Surrogate-model predictions

A pair made of a substitutional Te impurity at the O site and a substitutional Zr impurity at the Ge site in alpha-quartz germanium oxide was studied in ML-HSE06 (remark: shallow levels aren't counted), where its (+1/0) CTL above the VBM equals 2.2 eV.

Within ML-predicted HSE06, In on Hf's site next to Mo on Hf's site in monoclinic HfO2 in P21/c (remark: shallow levels aren't counted) is found to have a (+2/+1) CTL above the VBM of 0.15 eV.

Zn-vacancy-assisted migration of Zn-site Sn in zinc-blende ZnTe (q = 0) was studied in ML-estimated r²SCAN, where its migration barrier equals 1.51 eV.

Auᵢ migration in β-gallia (q = +3) was studied in ML-predicted HSE06, where its migration barrier equals 1.16 eV.